# A fitted model's guesses (not first-principles results)

When a (021)-oriented Be4O5Sr surface (Cmm2) (from the bulk band edges) is calculated with ML-r²SCAN, the ionisation energy is 5.70 eV.

When a (11-20)-oriented Al3As4LaOZn surface (P3m1) (from the bulk band edges) is calculated with ML-r²SCAN, the ionisation energy is 4.85 eV.